Estimated by a model fitted to DFT

formula	space group	case	functional	remark	result
monoclinic hafnia	-	(Cuᵢ–Cuᵢ) defect complex	ML-HSE	shallow levels aren't counted	trap level E_t − E_v (3+/2+) 2.18 eV
monoclinic zirconium dioxide	P2₁/c, monoclinic	(Crᵢ–Be_{Zr}) defect complex	ML-estimated HSE	shallow levels aren't counted	trap level E_t − E_v (1−/2−) 4.53 eV
silicon (Si)	-	(Naᵢ–Ag_{Si}) defect complex	surrogate HSE	shallow levels aren't counted	trap level E_t − E_v (1+/0) 0.37 eV
wurtzite AlN	P63mc	Te on N's site next to a vacancy of Al	surrogate HSE	shallow levels aren't counted	trap level E_t − E_v (1+/0) 2.12 eV
bixbyite indium(III) oxide	Ia3̄, cubic	(Sn_{In}–Ga_{O}) defect complex	surrogate HSE	shallow levels aren't counted	trap level E_t − E_v (6+/4+) 0.91 eV
gallium(III) nitride (GaN)	-	(Mnᵢ–Feᵢ) defect complex	surrogate HSE	shallow levels aren't counted	trap level E_t − E_v (2+/1+) 1.74 eV
α-quartz SiO2	P3221	S on O's site next to Sr on Si's site	ML-predicted HSE	shallow levels aren't counted	trap level E_t − E_v (2+/1+) 1.69 eV
4H-silicon carbide	-	(N_{C}–I_{C}) defect complex	estimated HSE	shallow levels aren't counted	trap level E_t − E_v (2+/0) 2.35 eV